Predictions of a model fitted to DFT for possibly hypothetical materials (not calculations).

| compound | symmetry | method | remark | result |
|---|---|---|---|---|
| double-layer ScBr2 | - | ML-r2SCAN+rVV10 | this method failed a lab check | work of separation 0.199 J/m² |
| TaMgSrN3 | Cc | ML-HSE | without LO-TO splitting | top optical phonon 901 cm-1 |
| Ga4Au3MgY2 | P-4m2 | ML-r²SCAN | - | plasma frequency 5.26 eV |
| ZnCa2P3 | I4/mmm | ML-r²SCAN | - | energy of formation -0.89 eV/atom |
| monolayer BiOI on As(0001) | - | ML-r2SCAN+rVV10 | - | unrelaxed work of separation 0.23 J/m² |
| Fd-3m MgAl2O4(111) on I-42m Zr3GeO8(101) | - | ML-r2SCAN+rVV10 with HSE06 band edges | - | valence offset (film less substrate) 0.07 eV |
| amorphous Te50W36La14 oxide | - | ML-r2SCAN+rVV10 | a learned potential made the glass | density 5.93 g/cm³ |
| Bi2IrCa3 | Pnma | ML-r²SCAN | - | energy of formation -0.74 eV/atom |